A fitted model's guesses (not calculations):

Compound	Space group	Functional	G-modulus [GPa]
MnAu15	Pm-3m	ML-DFT (r2SCAN)	19.8